Estimated by a model fitted to DFT

Calculations on Al migration by the vacancy mechanism in CoSi2 [Fm-3m] (fluorite-type, on Si's site, paired with a vacancy of Si) with ML-r2SCAN yield a migration barrier of 1.95 eV.
Calculations on Ag migration by the vacancy mechanism in ZnSe [F-43m] (zinc-blende, on Zn's site, paired with a vacancy of Zn, charge -3) with ML-predicted r2SCAN yield a migration barrier of 1.39 eV.
With ML-HSE06, we obtain for an Y–vacancy defect pair (Y_Hf–Vac_Hf) in monoclinic hafnium oxide [P2₁/c] (remark: shallow levels aren't counted) a (0/−) defect level above the top of the valence band of 1.11 eV.
Calculations on I migration by the interstitial mechanism in MoS2 [P63/mmc] (bulk 2H, charge +3) with estimated r2SCAN yield a migration barrier of 1.22 eV.
With estimated HSE06, we obtain for the Te–vacancy pair moving on the O sublattice in α-quartz silica [P3₂21] (charge state 0) a migration barrier of 5.07 eV.
With surrogate HSE06, we obtain for Mn on Ga's site next to interstitial C in wurtzite GaN [P63mc] a binding energy (Fermi energy at the conduction band edge, > 0 is attractive) of 0.72 eV.
With ML-predicted HSE06, we obtain for a Cu–Mn defect pair (Cu_Al–Mnᵢ) in α-alumina [R3̄c] a binding energy ((Cu_Al-Mnᵢ) (q = -2) formed from Cu_Al (q = -2) + Mnᵢ (q = 0), > 0 is attractive) of 0.74 eV.
With estimated HSE06, we obtain for Al migration by the interstitial mechanism in TiO2 [I41/amd] (anatase, charge +1) a migration barrier of 1.14 eV.